# A fitted model's guesses for known or invented materials (not simulated directly)

The (111) surface of KSi6 (Pm-3m) was studied in ML-r2SCAN, where its work function equals 3.83 eV.
Within ML-r²SCAN+rVV10, WSSe monolayer (S side down) on a TiN (110) electrode is found to have a unrelaxed work of separation of 1.18 J/m².
Within an ML model of a dielectric-dependent hybrid with spin–orbit coupling, AgNbO3/PbTiO3 on K0.5Na0.5TaO3(001) (remark: this method failed a lab check) is found to have an electron barrier from the first layer into the second of 0.48 eV.
Within ML-r2SCAN, Rh2P on ZnO(0001) is found to have an interface energy of 1.55 J/m².